Neural-network predictions for real and hypothetical materials (not simulated directly)

When Ge19Te14Se47S20 glass (at.%) is calculated with ML-r2SCAN (remark: a learned potential made the glass), the static k value is 9. When amorphous Si81Mg10Y9 oxynitride with 54% N is calculated with ML-r2SCAN (remark: a learned potential made the glass), the static k value is 9. When (TeO2)0.427(PbO)0.292(La2O3)0.124(SiO2)0.157 glass is calculated with ML-r2SCAN (remark: a learned potential made the glass), the static k value is 17. We ran ML-r2SCAN on Hf0.57Lu0.31Si0.12O1.507N0.225 glass (remark: a learned potential made the glass) and found that its static k value is 17. We ran ML-r2SCAN on (HfO2)0.87(B2O3)0.13 glass (remark: a learned potential made the glass) and found that its static k value is 16. We ran ML-r2SCAN on (ZrO2)0.611(Ta2O5)0.111(SiO2)0.2(TiO2)0.078 glass (remark: a learned potential made the glass) and found that its static k value is 18. We ran ML-r2SCAN on (SiO2)0.824(P2O5)0.106(B2O3)0.071 glass (remark: a learned potential made the glass) and found that its static k value is 3.9. When (In2O3)0.342(SnO2)0.456(ZnO)0.134(SiO2)0.067 glass is calculated with ML-r2SCAN (remark: a learned potential made the glass), the static k value is 15. When (In2O3)0.333(SnO2)0.413(MgO)0.253 glass is calculated with ML-r2SCAN (remark: a learned potential made the glass), the static k value is 15. We ran ML-r2SCAN on Ge44As26S30 glass (at.%) (remark: a learned potential made the glass) and found that its static k value is 19. When amorphous In54Sn24Mo15Ga7 oxide is calculated with ML-r2SCAN (remark: a learned potential made the glass), the static k value is 16. When Sb52Te5Se43 glass (at.%) is calculated with ML-r2SCAN (remark: a learned potential made the glass), the static k value is 35. We ran ML-r2SCAN on Hf0.75Zr0.19Al0.06O1.313N0.438 glass (remark: a learned potential made the glass) and found that its static k value is 23. We ran ML-r2SCAN on amorphous Al80Ba20 oxynitride with 14% N (remark: a learned potential made the glass) and found that its static k value is 10. We ran ML-r2SCAN on Si0.91Al0.09O0.467N0.992 glass (remark: a learned potential made the glass) and found that its static k value is 7.5. We ran ML-r2SCAN on Al0.61B0.39O0.6N0.6 glass (remark: a learned potential made the glass) and found that its static k value is 8. When amorphous Ga55Sb45 oxide is calculated with ML-r2SCAN (remark: a learned potential made the glass), the static k value is 13. We ran ML-r2SCAN on amorphous Ga50Hf27In23 oxide (remark: a learned potential made the glass) and found that its static k value is 15. When amorphous Al43Si31Y16Hf10 oxide is calculated with ML-r2SCAN (remark: a learned potential made the glass), the static k value is 9. We ran ML-r2SCAN on (Y2O3)0.379(Ta2O5)0.234(ZrO2)0.387 glass (remark: a learned potential made the glass) and found that its static k value is 21. When (La2O3)0.77(MgO)0.124(HfO2)0.106 glass is calculated with ML-r2SCAN (remark: a learned potential made the glass), the static k value is 26. When amorphous C52Mg48 at 2.861 g/cm³ is calculated with ML-r2SCAN (remark: a learned potential made the glass), the static k value is 15. We ran ML-r2SCAN on (PbO)0.9(SrO)0.1 glass (remark: a learned potential made the glass) and found that its static k value is 18. We ran ML-r2SCAN on (HfO2)0.625(Al2O3)0.25(TiO2)0.125 glass (remark: a learned potential made the glass) and found that its static k value is 16. We ran ML-r2SCAN on amorphous Mg58Al42 oxynitride with 60% N (remark: a learned potential made the glass) and found that its static k value is 11. When amorphous Ti43Ta57 is calculated with ML-r2SCAN (remark: a learned potential made the glass), the static k value is 18. When amorphous Al86Sr14 oxide is calculated with ML-r2SCAN (remark: a learned potential made the glass), the static k value is 9. When (ZnO)0.624(Al2O3)0.133(WO3)0.22(In2O3)0.023 glass is calculated with ML-r2SCAN (remark: a learned potential made the glass), the static k value is 12. When (ZrO2)0.44(HfO2)0.29(TiO2)0.27 glass is calculated with ML-r2SCAN (remark: a learned potential made the glass), the static k value is 23. When (Ga2O3)0.263(SiO2)0.496(In2O3)0.135(Na2O)0.105 glass is calculated with ML-r2SCAN (remark: a learned potential made the glass), the static k value is 9. When (Y2O3)0.54(B2O3)0.46 glass is calculated with ML-r2SCAN (remark: a learned potential made the glass), the static k value is 12. When Al0.43Y0.29Hf0.28O0.998N0.428 glass is calculated with ML-r2SCAN (remark: a learned potential made the glass), the static k value is 16.